Formula & Symmetry & Case & Method & Remark & Result \\
\hline
B6Se7 & P21/m & neutral B vacancy, B-rich & ML-r2SCAN+rVV10 & - & E$_{f}$ 0.74 eV \\
Be$_{4}$MoN$_{4}$ & P6$_{3}$mc & - & ML-r2SCAN & - & predicted band gap 1.43 eV \\
KScSe2 & R-3m & - & ML-HSE06 & - & high-frequency relative permittivity 5.48 \\
chromium diphosphide (CrP$_{2}$) & C2/m & - & ML-r2SCAN & - & bulk resistivity at room temperature 43.6 μΩ·cm \\
Fr2WO4 & Pnma & (201) surface & ML-r2SCAN & - & valence band maximum below the vacuum level 5.71 eV \\
Cmc2$_{1}$ disilicon dinitride oxide (100) with a F$\bar{4}$3m zinc sulfide (110) overlayer & - & - & ML-r2SCAN+rVV10 & this method failed a lab check & W$_{sep}$ 1.82 J/m2 \\
Al$_{35.2}$Hf$_{5.7}$O$_{48.4}$N$_{10.6}$ glass & - & - & ML-r2SCAN+rVV10 & a learned potential made the glass & density 4.35 g/cm³ \\
CaGe6N8 & Imm2 & - & ML-r2SCAN & - & high-frequency relative permittivity 5.03 \\
GaP$_{0.0625}$As$_{0.9375}$/In$_{0.125}$Al$_{0.875}$As$_{0.4375}$Sb$_{0.5625}$ heterojunction, strained to InP (001) & - & - & ML-HSE06 + spin-orbit coupling & this method failed a lab check & CBO (In$_{0.125}$Al$_{0.875}$As$_{0.4375}$Sb$_{0.5625}$ relative to GaAs$_{0.9375}$P$_{0.0625}$) 0.68 eV \\
Ca$_{4}$Ni$_{3}$Al$_{16}$ & P4/mmm & - & ML-r2SCAN & - & formation energy -0.35 eV/atom \\
Y(0001) on NaF(001) (rock salt structure) & - & - & ML-r2SCAN+rVV10 with HSE06 band edges & - & Schottky barrier to the conduction band 1.59 eV \\
Li4NpO5 & I4/m & - & ML-HSE06 & - & high-frequency relative permittivity 3.79 \\
Si$_{27.3}$Ca$_{11.7}$O$_{50}$N$_{11}$ glass & - & - & ML-r2SCAN with HSE06's shift & a learned potential made the glass; this method failed a lab check & predicted optical band gap (Tauc) 5.74 eV \\
I-42d SiO2(110) on P4/nmm BaHI(001) & - & - & ML-r2SCAN+rVV10 & this method failed a lab check & W$_{sep}$ 0.82 J/m2 \\
BaSrReN$_{3}$ & Cmc2$_{1}$ & - & ML-HSE06 & - & predicted band gap 2.52 eV \\
Sr$_{3}$Ni$_{2}$In$_{3}$ & C2/m & - & ML-r2SCAN & - & bulk elastic modulus 39.5 GPa \\
ordered RuSn$_{0.75}$Ge$_{0.25}$ & Pm & - & ML-r2SCAN & - & formation energy -0.07 eV/atom \\
Mn$_{2}$Ag$_{3}$Mo & P$\bar{1}$ & - & ML-r2SCAN & - & bulk resistivity at room temperature 34.1 μΩ·cm \\
Ba$_{3}$(BO$_{3}$)(PO$_{4}$) & P6$_{3}$mc & (11$\bar{2}$0) slab, from the bulk band edges & ML-r2SCAN & - & valence band maximum below the vacuum level 3.54 eV \\
vanadium ditelluride (VTe$_{2}$) & Pa$\bar{3}$ & vanadium monovacancy ($\mathrm{v_{V}}$), at the chemical potential limit most favorable to the defect & ML-r2SCAN+rVV10 with HSE06 band edges & further charges may be stable & midgap formation energy 0.80 eV \\
Rb$_{4}$Ti$_{3}$Sn$_{2}$O$_{12}$ & P$\bar{4}$2$_{1}$m & - & ML-r2SCAN & - & r2SCAN electronic dielectric constant 3.47 \\
Y$_{4}$BaGe$_{3}$ & Pm$\bar{3}$m & - & ML-r2SCAN+rVV10 & - & bulk elastic modulus 58 GPa \\
iridium pentafluoride (IrF$_{5}$) & C2/c & (110) slab, from the bulk band edges & ML-HSE06 & - & valence band maximum below the vacuum level 9.93 eV \\
iridium(111)–1L-ZrS$_{2}$ interface & - & - & ML-r2SCAN+rVV10 & - & work per unit area to rigidly separate the interface 1.67 J/m2 \\
ruthenium aluminide (110) in contact with W-terminated ditungsten boride (001) & - & - & ML-r2SCAN+rVV10 & this method failed a lab check & W$_{sep}$ 5.39 J/m2 \\
K2Nb4O11 & P1 & - & ML-r2SCAN & - & r2SCAN electronic dielectric constant 5.00 \\
Cu$_{3}$PdO$_{3}$ & P4$_{1}$22 & - & ML-r2SCAN+U and HSE06 & - & high-frequency relative permittivity 7.39 \\
a-GaNdO$_{3}$/4H-SiC interface & - & - & ML-r2SCAN with hybrid band edges & a learned potential made the glass; this method failed a lab check; 4f levels left out & CBO (GaNdO$_{3}$ relative to 4H-SiC) -0.14 eV \\
Sn-W-In-O glass (cation ratio Sn:W:In = 53:24:23) & - & - & ML-r2SCAN & a learned potential made the glass & static dielectric constant ε$_{0}$ 14.5 \\
(001) Gd$_{5}$IrTe$_{4}$ surface & I4/m & - & ML-r2SCAN+rVV10 & - & surface energy σ 0.67 J/m2 \\
Sr3MgBiS2Br7 & C2/m & (112) surface, from the bulk band edges & ML-HSE06 & - & valence band maximum below the vacuum level 6.65 eV \\
NbAl2 & Pnma & (012) surface & ML-r2SCAN & - & surface energy σ 1.81 J/m2 \\